Output of a DFT surrogate for possibly hypothetical materials:

ML-r²SCAN+U run on Sr3La6ZrFe2O18 (P21/c, #14) finished: second-order elastic constant C44 = 61.7 GPa
ML-r²SCAN+U run on Mn3S3W2O16 (P1, #1) finished: second-order elastic constant C44 = 32.4 GPa
ML-r2SCAN run on Rb12Cu3Sb12AuO32 (P2/m, #10) finished: second-order elastic constant C44 = 23.6 GPa
ML-r2SCAN run on K4PuUCu4S8 (C2/m, #12) finished: second-order elastic constant C44 = 21.9 GPa
ML-r²SCAN+U and PBEsol+U run on Ba3TiMo2O9 (R3m, #160) finished: second-order elastic constant C44 = 77.3 GPa
ML-r2SCAN run on CoGaMg (F-43m) finished: second-order elastic constant C44 = 47.2 GPa
ML-r²SCAN and HSE06 run on CoGeBiO6 (P312, #149) finished: second-order elastic constant C44 = 116.7 GPa
ML-r2SCAN run on Ba4Nb2O9 (P63/m) finished: second-order elastic constant C44 = 31.2 GPa